These calculated values have been blurred a little, so none is exact

{"formula": "wurtzite AlN", "case": "nearest-neighbour configuration of the H_i defect and Y on the Al sublattice", "xc": "approximate HSE06", "position of the +1/-1 level above the VBM [eV]": 3.41}
{"formula": "monoclinic ZrO2", "sg": "P21/c", "case": "extra, interstitial F atom beside substitutional Cl on the O sublattice", "xc": "approximate HSE06", "0/-1 thermodynamic level (from VBM) [eV]": 5.18}